# Values estimated by a neural network for known or invented materials (not calculations)

Calculations on an O(P) center in BaP3 (No. 12) with ML-r2SCAN+rVV10 with HSE06 band edges (remark: further charges may be stable) yield a trap depth Ec − Et (0/+) of 0.6 eV.
Calculations on Mg on K's site in KMgP3O9 (P-6c2) with ML-HSE06 (remark: further charges may be stable) yield a trap depth Ec − Et (0/+) of 1.3 eV.
With ML-HSE06, we obtain for a K(i) center in KNaTe (No. 129) (remark: further charges may be stable) a trap depth Ec − Et (0/+) of 0.1 eV.
Calculations on a Sb(Sn) center in magnesium tin nitride (MgSnN2) (No. 33) with ML-HSE06 (remark: further charges may be stable) yield a trap depth Ec − Et (0/+) of 0.0 eV.
Calculations on a Sn(In) center in calcium indium sulfide (CaIn2S4) (No. 70) with ML-HSE06 (remark: further charges may be stable) yield a trap depth Ec − Et (0/+) of 0.8 eV.
Calculations on an Al(Mg) center in CaMg6C11 (No. 58) with ML-r2SCAN with HSE06 band edges (remark: further charges may be stable) yield a trap depth Ec − Et (0/+) of 0.1 eV.
Calculations on a Tm(Cd) center in HgCdTeSe (No. 160) with ML-HSE06 (remark: further charges may be stable; 4f levels left out) yield a trap depth Ec − Et (0/+) of 0.0 eV.
With ML-HSE06, we obtain for Zn on Na's site in Na2ZnSnTe4 (I-4) (remark: further charges may be stable) a trap depth Ec − Et (0/+) of 0.4 eV.
Calculations on a S(F) center in Sr3ZrF10 (No. 63) with ML-HSE06 (remark: further charges may be stable) yield a trap depth Ec − Et (0/+) of 4.8 eV.
With ML-HSE06, we obtain for a La(Gd) center in SbGdO3 (No. 73) (remark: further charges may be stable) a trap depth Ec − Et (0/+) of 3.0 eV.
With ML-HSE06, we obtain for an Al(Zn) center in ZnIn2SiN4 (No. 31) (remark: further charges may be stable) a trap depth Ec − Et (0/+) of 0.0 eV.
With ML-r2SCAN with HSE06 band edges, we obtain for a S(F) center in BaSr2F6 (No. 139) (remark: further charges may be stable) a trap depth Ec − Et (0/+) of 5.1 eV.
Calculations on Ir vacancy in MgHfIrIn (F-43m) with ML-r2SCAN with HSE06 band edges (remark: further charges may be stable) yield a trap depth Ec − Et (0/+) of 0.2 eV.
Calculations on a Cl(S) center in barium disulfide (BaS2) (No. 15) with ML-HSE06 (remark: further charges may be stable) yield a trap depth Ec − Et (0/+) of 1.3 eV.
Calculations on a Zr(Sc) center in scandium sesquioxide (Sc2O3) (No. 206) with ML-HSE06 (remark: further charges may be stable) yield a trap depth Ec − Et (0/+) of 0.7 eV.
With ML-HSE06, we obtain for interstitial O in Al2Sn2O7 (C2/c) (remark: further charges may be stable) a trap depth Ec − Et (0/+) of 2.8 eV.